crystal; space group; case; functional; remark; formation energy with Fermi level in mid gap [eV]
BaGa2As2; P21/c; Si on As's site, in the growth that favours it most; ML-r²SCAN+rVV10 with HSE06 band edges; further charges may be stable; 0.69
zircon-type O4PTm; -; missing thulium atom, in the growth that favours it most; ML-r²SCAN with HSE06 band edges; further charges may be stable; 0.10
Ba2CuLi3Se8Sn2; P3_121, no. 152; missing lithium atom, in the growth that favours it most; ML-r²SCAN+rVV10 with HSE06 band edges; further charges may be stable; 0.38
KMnO8W2; P-1, no. 2; missing oxygen atom, in the growth that favours it most; ML-r²SCAN with HSE06 band edges; further charges may be stable; 1.34